Estimates, from a fitted model

Columns: ML-estimated atomic volume Ω [Å³]; ML-estimated enthalpy of formation [eV per atom]; ML-estimated Debye temperature [kelvins]
NaNdP2O7: 12.90 -3.0 429
Ba2Hg3Cu7O14: 13.80 -1.1 263
Pc Ga4GeS7: 22.0 -0.8 295
KTb(WO4)2: 13.29 -2.7 317
P6NiH5S4N2: 16.25 -0.24 285
Te3PbPt4: 22.0 -0.32 174
Bi2PtS4O12: 14.82 -1.3 243
Tl8K7NbO2Ru: 30.9 -0.41 130
TeRh3: 15.77 -0.17 279
Fe3As2H26O8N10: 8.93 -0.60 361
Al6H6SNClO2: 13.64 -1.2 447
YbP2AgH4O10: 11.05 -2.0 346
BaAgSeF: 22.2 -2.2 229
Ta4.46Nb0.54Si3: 15.70 -0.58 404
H8O14S2Se3: 11.13 -1.0 287
Fm-3m ZrInCo2: 15.27 -0.40 363
Li2Ce2ZrTeC2O12: 12.71 -2.6 393
Zr4F5S3: 15.51 -2.9 375
V3SnH18C4Se6N2O21: 11.34 -1.1 280
Tm26Rh8S9: 22.4 -1.3 207
P63/mcm Rb10Al9H25: 18.98 -0.25 253
P2_1/c RbSnBiS4: 28.4 -0.70 181
RbSe3BrC8N8: 19.51 0.33 165
KFeAs2O7: 14.09 -1.7 381
LaP3C3NClO13: 15.84 -2.1 346
Ca2CrIO4: 15.54 -2.6 354
PbTi0.78Hf0.22O3: 13.15 -2.6 299
InGeTe: 29.9 -0.28 183
P21 K5ScSe12: 29.5 -0.9 177
Lu3Co29Si4Ni10: 11.99 -0.26 401
Yb4Ge3Br2: 24.7 -1.3 201
SrMg2Al2N4: 12.31 -1.3 624